Output of a DFT surrogate

Calculations on BiErMoO6 (P3) with ML-r²SCAN yield an in-plane (ab) electron effective mass of 1.97 m_e.